Q: What does ML-HSE06 hybrid DFT give for BeSi3Te3As4 (C2/c)?
A: The predicted E_gap is 1.20 eV.

Task: estimate the ML-HSE06 hybrid DFT result for Hg3BeS4 (Pba2).
Answer: predicted E_gap 1.44 eV

Task: estimate the ML-HSE06 hybrid DFT result for Li4Ta3NbO12 (R3).
Answer: predicted E_gap 5.15 eV

Q: What does ML-HSE06 hybrid DFT give for Zr2PS10 (Fm-3m)?
A: The predicted E_gap is 1.67 eV.

Q: What does ML-HSE06 hybrid DFT give for Pb4Ga8SO19 (Cc)?
A: The predicted E_gap is 3.96 eV.

Task: estimate the ML-HSE06 hybrid DFT result for NbV2Sn (Ama2).
Answer: predicted E_gap 0.00 eV

Q: What does ML-HSE06 hybrid DFT give for CoNS (P2/m)?
A: The predicted E_gap is 0.43 eV.

Q: What does ML-HSE06 hybrid DFT give for Bi6Sn4Te5 (P-3m1)?
A: The predicted E_gap is 0.00 eV.